# A fitted model's guesses for materials that may not exist (not simulated directly)

When the ScRhPtSn (101) surface (I-4m2, No. 119) is calculated with ML-r²SCAN, the WF is 3.93 eV.
We ran ML-r²SCAN on the Ir3In4 (201) surface (Pnma, No. 62) and found that its WF is 4.36 eV.